Surrogate-model predictions

* tetragonal BaMoO4 (112) grown on cubic SrO (100): surrogate r2SCAN+rVV10 separation work 0.45 J/m²
* cubic InSb (110) grown on rhombohedral NaScO2 (10-14): surrogate r2SCAN+rVV10 separation work 0.4 J/m²
* α-GaGeTe (0001) grown on orthorhombic K2S3 (110): surrogate r2SCAN+rVV10 separation work 0.21 J/m²
* orthorhombic Nb3B4 (001) grown on orthorhombic Ca2Si (100): surrogate r2SCAN+rVV10 (remark: this method failed a lab check: work of separation) separation work 2.23 J/m²